Machine-learning estimates, not calculations

Crystal  Method  Remark  W_sep [J/m2]
Hf3Ge2(110)/tetragonal ZrO2(100)  estimated r2SCAN+rVV10  this method failed a lab check: work of separation  2.46